Approximate values: calculated results with some random noise added.

Evaluating the free energy of segregation to grain boundaries for Ta with Ba in solid solution (700 K) with approximate r2SCAN gives about -1.62 eV.
If approximate r2SCAN is used for Au with Zr in solid solution (450 K), the resulting free energy of segregation to grain boundaries is -0.15 eV.
The approximate r2SCAN prediction for the free energy of segregation to grain boundaries of Pt with Ta in solid solution (500 K) is 0.09 eV.
With the approximate r2SCAN functional, the free energy of segregation to grain boundaries for Rh with Cu in solid solution (400 K) works out to -0.25 eV.
The value we adopt for the approximate r2SCAN free energy of segregation to grain boundaries of N in W at 400 K is -3.2 eV.
